| compound | space group | functional | result |
|---|---|---|---|
| AlGaAs2(001) with a Zr2Rh overlayer | - | ML-DFT (r2SCAN) | interfacial energy -0.17 J m-2 |
| orthorhombic Sc2MoO6 | #60 | ML-DFT (r2SCAN) | effective hole mass 4.0 m0 |